Approximate values from a learned model for possibly hypothetical materials.

Calculations on the (001) N₂SeTi₂ surface (space group Immm) (from the bulk band edges) with ML-hybrid DFT (HSE06) yield an IP of 6.30 eV.

Calculations on the (010) barium molybdate surface (space group P2/c) (from the bulk band edges) with ML-DFT (r2SCAN) yield an IP of 6.97 eV.

Calculations on the (101̄1) AlS₇TiY₃ surface (space group P6₃) (from the bulk band edges) with ML-hybrid DFT (HSE06) yield an IP of 4.81 eV.

Calculations on the (001) H₁₃C₇N₃O surface (space group P1̄) (from the bulk band edges) with ML-hybrid DFT (HSE06) yield an IP of 5.88 eV.

With ML-hybrid DFT (HSE06), we obtain for the (001) Na₂SnTe₄Th surface (space group P2/m) (from the bulk band edges) an IP of 3.50 eV.

Calculations on the (310) CaCeLi₂S₄ surface (space group P2/m) (from the bulk band edges) with ML-r2SCAN+rVV10 yield an IP of 5.64 eV.

With ML-r2SCAN+rVV10, we obtain for the (010) Ag₂Rb₄Te₆Zn₃ surface (space group Ibam) (from the bulk band edges) an IP of 3.73 eV.

Calculations on the (100) AsS₆Sc₃ surface (space group Cmc2₁) (from the bulk band edges) with ML-hybrid DFT (HSE06) yield an IP of 6.00 eV.

Calculations on the (100) surface of Mg2TiO4 (space group P1) (from the bulk band edges) with ML-hybrid DFT (HSE06) yield an IP of 7.53 eV.

With ML-DFT (r2SCAN), we obtain for the (010) O₁₃V₄Y₂ surface (space group C222₁) (from the bulk band edges) an IP of 9.02 eV.

Calculations on the (001) surface of C8H9F8N4NiP (space group C2/c) (from the bulk band edges) with ML-hybrid DFT (HSE06) yield an IP of 6.99 eV.

Calculations on the (211) chromium(III) fluoride surface (space group Pm3̄m) (from the bulk band edges) with ML-hybrid DFT (HSE06) yield an IP of 10.26 eV.

Calculations on the (010) surface of Ag2CdGeS4 (space group Pc) (from the bulk band edges) with ML-hybrid DFT (HSE06) yield an IP of 6.56 eV.

With ML-hybrid DFT (HSE06), we obtain for the (111̄) Al₄O₈Zr surface (space group C2/m) (from the bulk band edges) an IP of 9.57 eV.

Calculations on the (041) lutetium phosphate surface (space group Cmcm) (from the bulk band edges) with ML-hybrid DFT (HSE06) yield an IP of 8.90 eV.

With ML-hybrid DFT (HSE06), we obtain for the (331) H₆RuSr₂ surface (space group Fm3̄m) (from the bulk band edges) an IP of 4.91 eV.

Calculations on the (001) AlBiO₃ surface (space group Pcca) (from the bulk band edges) with ML-DFT (r2SCAN) yield an IP of 6.58 eV.

Calculations on the (101̄4) nitrogen dioxide surface (space group R3̄) (from the bulk band edges) with ML-hybrid DFT (HSE06) yield an IP of 8.27 eV.

Calculations on the (0001) surface of Cs2SbCr3S8 (space group R-3m) (from the bulk band edges) with ML-DFT (r2SCAN) yield an IP of 2.44 eV.

Calculations on the (102) surface of Rb2ZnBiH (space group P21/m) (from the bulk band edges) with ML-hybrid DFT (HSE06) yield an IP of 3.42 eV.

Calculations on the (001) barium orthostannate surface (space group I4/mmm) (from the bulk band edges) with ML-hybrid DFT (HSE06) yield an IP of 4.68 eV.

Calculations on the (112̄0) Cu₃NbSeTe₃ surface (space group R3m) (from the bulk band edges) with ML-r2SCAN+rVV10 yield an IP of 4.51 eV.

With ML-hybrid DFT (HSE06), we obtain for the (201̄) GePtS₂Se surface (space group C2/m) (from the bulk band edges) an IP of 6.15 eV.

Calculations on the (010) surface of Ca(GaH4)2 (space group Pbcn) (from the bulk band edges) with ML-DFT (r2SCAN) yield an IP of 7.14 eV.